Estimates, from a fitted model

ML-estimated band gap [eV]
Ba3As0.78Bi2.22Se8 = 0.99
Cu1.7Ag0.3NiSnSe4 = 0.97
K2NdLa5O10 = 4.90
TlLaBaS3 = 2.67
Na1.7K0.3BeSi2O6 = 6.57
SnHg3.6Ba0.4S6 (Cc) = 1.88
Fe1.5Ru0.5SiTi = 0.30
RuCuCa3O6 (C2/c) = 0.89
VScBa2O6 = 2.54
K0.95Na0.05InS2 = 3.11
NbLiTeO6 = 3.40
GdB(SbS4)2 = 2.04
Sr0.25Ba0.75Nd2Se4 = 2.12
HfTe4.3S0.7 = 0.21
ZnCs2Se2 = 3.50
Pt0.05Sn0.95Se0.9 (P-6m2) = 0.71